{"compound": "Mg(10-10)/1L-HfS₂ contact", "method": "ML-r2SCAN+rVV10 with HSE06 band edges", "remark": "this method failed a lab check", "ΦBn [eV]": 0.25}
{"compound": "PtTe/1L-WSi₂N₄ contact", "method": "ML-r2SCAN+rVV10", "unrelaxed work of separation W_sep [J/m2]": 0.30}
{"compound": "monoclinic TlSeO₃", "space_group": "P2₁/c", "system": "substitutional Gd on the Tl site (Gd(Tl)), in the growth that favours it most", "method": "ML-r2SCAN with HSE06 band edges", "remark": "further charges may be stable", "E_form (EF at midgap) [eV]": 1.49}
{"compound": "Au2SnS2", "space_group": "P21/c", "system": "(100) surface, from the bulk band edges", "method": "ML-DFT-HSE06", "valence band maximum below the vacuum level [eV]": 5.48}
{"compound": "monoclinic LaCuOTe (201)", "space_group": "P2₁/m", "method": "ML-DFT-r2SCAN", "E_surf [J/m2]": 0.51}
{"compound": "rhombohedral RaBiO₃", "space_group": "R-3", "system": "substitutional F on the O site (F(O)), in the growth that favours it most", "method": "ML-r2SCAN with HSE06 band edges", "remark": "further charges may be stable", "E_form (EF at midgap) [eV]": 0.47}
{"compound": "amorphous Ge38Ga30S32", "method": "ML-r2SCAN+D3", "remark": "a learned potential made the glass", "predicted bandgap without tail states [eV]": 1.61}
{"compound": "amorphous Al51Si30B19 oxide", "method": "ML-DFT-r2SCAN", "remark": "a learned potential made the glass", "static k value": 5.72}
{"compound": "Ge4SiO8", "space_group": "C2/m", "method": "ML-DFT-r2SCAN", "electronic contribution to the dielectric constant from r2SCAN": 3.67}
{"compound": "tetragonal SmMg₂H₇", "space_group": "P4₁2₁2", "method": "ML-DFT-HSE06", "remark": "4f levels left out", "predicted bandgap energy [eV]": 3.15}
{"compound": "monoclinic Ag₂Al₂SeS₃", "space_group": "C2", "system": "substitutional P on the Al site (P(Al)), in the growth that favours it most", "method": "ML-r2SCAN with HSE06 band edges", "remark": "further charges may be stable", "E_form (EF at midgap) [eV]": 1.69}
{"compound": "Cu(001) on YTaO4(010) (M′-fergusonite structure)", "method": "ML-r2SCAN+rVV10 with HSE06 band edges", "ΦBn [eV]": 1.03}
{"compound": "monoclinic Zr₃RuB₃", "space_group": "C2/m", "system": "(Ru_B + B_Ru) defect complex, charge: 0", "method": "ML-DFT-r2SCAN", "energy required to interchange two atoms on nearby lattice sites [eV]": 2.20}
{"compound": "Ta₂Si/AlP(001) Schottky junction", "method": "ML-DFT-r2SCAN", "interface energy E_int [J/m2]": 1.40}
{"compound": "Au", "space_group": "Fm-3m", "system": "dilute Bi solute", "method": "ML-DFT-r2SCAN", "solution energy E_sol (elemental solute reference) [eV]": 0.75}
{"compound": "monoclinic Na₃GaF₆", "space_group": "P2₁/c", "method": "ML-DFT-r2SCAN", "formation energy from the elements [eV per atom]": -3.06}